Read every value below as a machine-learned estimate of what the stated method would give, not as a calculation or measurement. Some random noise has been added.

The value we adopt for the surrogate HSE06 binding energy of the added interstitial of Si containing interstitial S attached to a dopant-vacancy complex of composition CV (remark: all defects neutral) is 5.4 eV.
Entry for a complex of one S atom in place of a host Ge atom and the W interstitial at nearest-neighbour separation in SiGe, ordered as zinc blende (the real alloy is random): surrogate HSE06 neutral-pair binding energy (positive when the pair is more stable than its separate neutral parts) = 1.1 eV.
Q: What is the surrogate HSE06 complex binding energy (sum of the two neutral formation energies minus that of the neutral pair) for the nearest-neighbour configuration of Pt at a site normally held by Mo and Ca on the Mo sublattice in bulk 2H-MoS2? A: 0.7 eV.
We report the surrogate HSE06 pairing energy (isolated neutral defects minus neutral pair, positive if bound) for Ca substituting for Ge paired with a single Nb atom replacing Ge at nearest-neighbour distance in SiGe, ordered as zinc blende (the real alloy is random) as 1.7 eV.
The surrogate HSE06 data give the full dissociation energy (cost of separating the cluster into a vacancy and individual dopants, all neutral) for the vacancy-dopant cluster AlC3V in germanium as 0.71 eV.
As for substitutional Sb on the O site and a vacancy on the O sublattice on neighbouring sites in quartz-type GeO2 (remark: all defects neutral), the binding energy with surrogate HSE06 comes out at 2.5 eV.
As for the Ni interstitial at an interface site in the LaSi2/SiGe(001) stack (remark: an idealized interface), the interfacial dopant segregation energy with surrogate r2SCAN comes out at -1.7 eV.
The relaxed separation energy per unit area obtained with surrogate r2SCAN for the Sb(0001)/B-ended aluminium diboride-type ScB2(11-21) boundary decorated with H at an areal density of 2.9 nm^-2 (remark: not checked against measurements) is 0.9 J/m2.
Surrogate HSE06 puts the neutral-pair binding energy (positive when the pair is more stable than its separate neutral parts) for an empty O lattice site as a nearest neighbour of one Sc atom in an interstitial position in quartz-type GeO2 at 2.3 eV.
